Surrogate-model predictions

crystal	method	remark	ideal work of separation (W$_{sep}$) [J m⁻²]
Au(110) on Mo$_5$Si$_3$(110)	ML-r²SCAN+rVV10	-	3.18
SrNb$_4$O$_6$(001) on LaOBr(001)	ML-r²SCAN+rVV10	this method failed a lab check: work of separation	0.84